Estimates, from a fitted model

Columns: ML-estimated volume per atom [Å³]; ML-estimated enthalpy of formation ΔH_f [eV/at.]; ML-estimated highest optical phonon frequency [cm-1]; ML-estimated Debye temperature [K]; ML-estimated Young's modulus [GPa]
Yb3SnPd | 27.0 -0.77 150 175 58
PbBrN2F3 | 18.93 -1.04 1300 141 19
Na4Sc2Si4S13 | 22.3 -1.35 590 297 40
CsH3WSO8 | 14.05 -1.68 2500 211 25
H4Te6BrIO | 24.1 -0.25 1500 151 23
K2GeO3 | 17.18 -2.08 790 333 54
SnTi4I4O8 | 19.87 -2.33 800 262 64
ScClS | 23.2 -2.31 360 292 50
H8WB3C2N2 | 9.44 -0.34 3100 356 42
Tb(GdO2)3 | 15.51 -3.80 600 372 160
La3YbBi5 | 31.6 -1.03 150 163 66
K4Sn3F10 | 18.67 -2.68 470 227 30
Nd3Co13Al2 | 14.53 -0.22 310 296 110
Ba5Ge2N6 | 19.81 -0.76 700 259 72
KAg5Te3 (P42/mnm) | 26.0 -0.33 170 141 31
LaPtC2 | 15.71 -0.47 1300 344 170
ZnCa | 26.4 -0.24 170 263 43
EuSn2P2 | 25.0 -0.68 270 242 78
Ba1.98Sr0.02O | 41.7 -1.90 240 124 15
Nd3ClO4 | 17.43 -3.62 510 333 110
K2SrGeS4 | 26.2 -1.46 410 243 35
Y2Ti3Ag2O10 | 11.89 -2.94 810 462 170
Ba2Tl7Pt (Pnma) | 29.0 -0.37 130 135 45
Tl3Ga2CuCl11 | 28.5 -1.23 400 141 18
ZnH4Si4O4 | 13.79 -1.29 2200 364 41
Rb2NaAs7 | 30.7 -0.37 310 167 22
KLaH2Mo2O9 | 14.21 -2.25 1600 303 54
K2Ca0.03Hg0.97O2 | 21.4 -1.24 620 206 38
Eu2GeTeO4 | 16.36 -2.58 600 291 100
CdMn2O4 | 11.75 -1.86 670 429 140
CsBaPO4 | 17.70 -2.98 1000 266 53
La6Zr2S8O5 | 20.1 -2.97 520 318 110